Machine-learning estimates, not calculations

{"compound": "Er (0001) (P6₃/mmc) deposited on Hf₃AlN (001) (Cmcm)", "method": "ML-r2SCAN+rVV10", "work of separation [J/m²]": 2.8}
{"compound": "VH₂ (111) (Fm-3m) deposited on Mg₄Nb₂O₉ (0001) (P-3c1)", "method": "ML-r2SCAN+rVV10", "remark": "this method failed a lab check: work of separation", "work of separation [J/m²]": 1.6}